Q: What does ML-DFT-HSE06 give for SrTi2O5 (#59)?
A: The optical dielectric constant is 3.80.

Q: What does ML-DFT-r2SCAN give for SrEu(OH)2I2 (#8)?
A: The incompressibility is 26.1 GPa.

Task: estimate the ML-DFT-r2SCAN result for the (101) surface of Ca2Pd2Sn (C2/c).
Answer: E_surf 0.87 J m-2

Q: What does ML-DFT-r2SCAN give for a (112) slab of ZrBeSi (#62)?
A: The work function φ is 4.28 eV.

Task: estimate the ML-r2SCAN+U+rVV10 and HSE06 result for Sr4CrTaO8 (Cmmm).
Answer: total (electronic + ionic) dielectric constant 18.6

Q: What does ML-r2SCAN+rVV10 give for Ba(110) on HfC(110) (rock salt structure) (remark: this method failed a lab check)?
A: The work of separation (WoS) is 2.50 J m-2.

Task: estimate the ML-r2SCAN+rVV10 with HSE06 band edges result for cubic cesium lead fluoride (100) covered by cubic barium stannate (100).
Answer: valence-band edge of BaSnO3 above that of CsPbF3 -1.66 eV

Q: What does ML-DFT-r2SCAN give for Pt2MoGa (#62)?
A: The heat of formation is -0.40 eV/atom.

Task: estimate the ML-DFT-r2SCAN result for melt-quenched amorphous As13Ge51Te36 (remark: a learned potential made the glass).
Answer: static relative permittivity 28.3

Q: What does ML-r2SCAN with HSE06 band edges give for CaSn3 on CdZnTe2(001) (remark: this method failed a lab check)?
A: The n-type barrier height is 0.16 eV.

Task: estimate the ML-DFT-HSE06 result for praseodymium zirconate (Pr2Zr2O7) (#12).
Answer: optical dielectric constant 3.36

Q: What does ML-r2SCAN+U give for Ca2La9Co3O20 (#36) (remark: without LO-TO splitting)?
A: The highest phonon wavenumber at q = 0 (without LO–TO splitting) is 663 cm^-1.